Rough figures, taken from calculations and perturbed at random

{"compound": "Hf0.5Zr0.5O2 in hafnia's polar orthorhombic form, with Hf and Zr in alternate (001) planes", "system": "Sc on Hf's site next to a vacancy of O", "method": "approximate HSE06", "binding energy of the complex formed via Sc_Hf(-1) + v_O(-2) → Sc_Hf–v_O(-3) [eV]": -0.31}
{"compound": "monoclinic ZrO2", "space_group": "P21/c", "system": "Ga_Zr-Ge_Zr pair", "method": "approximate HSE06", "binding energy of the 0 complex [eV]": 0.51}
{"compound": "silicon", "system": "Pt on Si's site next to S on Si's site", "method": "approximate HSE06", "E_B (neutral) [eV]": 2.07}
{"compound": "wurtzite BeO", "space_group": "P63mc", "system": "F atom occupying an O site next to a vacancy on the Be site", "method": "approximate HSE06", "depth of the +2/+1 level below the CBM [eV]": 8.92}
{"compound": "wurtzite GaN", "system": "complex of C in place of one Ga atom and a Sn_Ga substitution", "method": "approximate HSE06", "pair binding energy (C_Ga(+1) + Sn_Ga(+1) → C_Ga–Sn_Ga(+2)) [eV]": -0.28}
{"compound": "α-Al2O3", "system": "carbon atom occupying an oxygen site paired with nitrogen in place of one oxygen atom", "method": "approximate HSE06", "remark": "the host may rearrange around C_O–N_O(+3)", "binding energy (positive if they attract) (C_O(+3) + N_O(0) → C_O–N_O(+3)) [eV]": 3.37}
{"compound": "bixbyite In2O3", "system": "nearest-neighbor pair of Sn in place of one In atom and a F atom occupying an O site", "method": "approximate HSE06", "pair binding energy at total charge +2 [eV]": -1.03}
{"compound": "antiferrodistortive SrTiO3", "system": "Na_Sr substitution next to a V_O vacancy", "method": "approximate HSE06", "remark": "sensitive to the host's soft mode; the perfect host can distort, which the reference lacks", "binding energy in the neutral charge state [eV]": 2.73}